Machine-learning estimates, not calculations

ML-predicted r²SCAN+rVV10 predicts that Ir4Si5(001) on a ThTe(110) substrate has a separation work of 2.3 J m⁻².
ML-predicted r²SCAN+rVV10 predicts that Mg(10-11) on a rhombohedral InSe(0001) substrate (remark: this method failed a lab check: work of separation) has a separation work of 0.4 J m⁻².
ML-predicted r²SCAN+rVV10 predicts that a film of CoAl(110) on orthorhombic perovskite-type CaTiO3(001) (remark: this method failed a lab check: a work of adhesion's change between two substrates) has an ideal work of separation (W_sep) of 1.1 J m⁻².
ML-predicted r²SCAN+rVV10 predicts that NdSe(100) on a SrTe(100) substrate (remark: this method failed a lab check: work of separation) has a separation work of 0.5 J m⁻².